Approximate values from a learned model for real and hypothetical materials

[ML-HSE06] Ga7InO12 (space group P-1), substitutional Ge on the Ga site (remark: further charges may be stable): (+1/0) level relative to the valence band maximum = 3.93 eV
[ML-r²SCAN] Ba2CoZr6(10-10) slab (space group P-62m): E_vac − EF = 2.46 eV
[ML-r²SCAN+rVV10] a-(TiO2)0.487(HfO2)0.349(Al2O3)0.058(ZrO2)0.106 (remark: a learned potential made the glass): formation energy relative to the pure elements = -3.47 eV/atom
[ML-r²SCAN+U] SnV2O9P2 (space group Pnma), at 300 K: lattice thermal conductivity without isotope scattering = 1.61 W m-1 K-1
[ML-r²SCAN+U] Mn2Li2Si2O7 (space group Ama2): estimated electronic band gap = 3.39 eV
[ML-r²SCAN+rVV10 with HSE06 band edges] ML MoSi2N4 in contact with Td-MoTe2 (remark: this method failed a lab check): φBn = 1.03 eV
[ML-r²SCAN] Zr2Ta3 (space group R-3m): room-temperature resistivity = 50 micro-ohm cm
[an ML model of a dielectric-dependent hybrid + SOC] interface of BaTiO3 with Sr0.5Ba0.5TiO3 grown on PbSnO3(001) (remark: this method failed a lab check): conduction-band offset (second layer minus the first layer) = 0.06 eV
[ML-r²SCAN] NaMgGeS (space group R-3m): K0 = 43.2 GPa
[ML-r²SCAN] Mn13Te24 (space group P-1): formation energy = -0.40 eV/atom
[ML-r²SCAN] amorphous SiO2 with a Ta3Ru overlayer (remark: a learned potential made the glass): unrelaxed work of separation = 2.25 J m-2
[ML-HSE06] LaAgZr2O6 (space group Cc): high-frequency dielectric constant = 4.44
[ML-r²SCAN] Ru5Si3 (space group P4/mmm): K0 = 284 GPa
[ML-r²SCAN] NiZn7O8 (space group P3m1), Ni and Zn on each other's sites, charge: 0: formation energy of a close antisite pair = 0.03 eV
[ML-r²SCAN0] Lu2Te3O12 (space group P-421m) (remark: without LO-TO splitting): maximum zone-center phonon frequency (no LO-TO splitting) = 904 cm^-1
[ML-r²SCAN+U] Sr3HgO4 (space group Cm): K0 = 66 GPa
[ML-PBEsol] Ta10La6Si18B (space group Imm2): room-temperature resistivity = 82 micro-ohm cm
[ML-r²SCAN] Ga2Nb3TaN2 (space group P3m1): modulus of rigidity (G) = 103 GPa
[ML-r²SCAN] Ru3LaS2 (space group P6/mmm): average linear thermal expansion coefficient at room temperature = 10.4 10⁻⁶/K
[ML-r²SCAN] Al12Pd7(010) slab (space group Pm): E_vac − EF = 4.58 eV
[ML-r²SCAN] CaTa2O6·4H2O (space group P-1): K0 = 48.5 GPa
[ML-HSE06] CdLiAgSiSe4 (space group I-4), Cd-on-Ag antisite defect (remark: further charges may be stable): (+1/0) level relative to the valence band maximum = 2.20 eV
[ML-r²SCAN] SrZn8Mg4 (space group I4/mmm): formation energy = -0.14 eV/atom
[ML-r²SCAN] CoMoRh (space group Fddd): formation energy = -0.01 eV/atom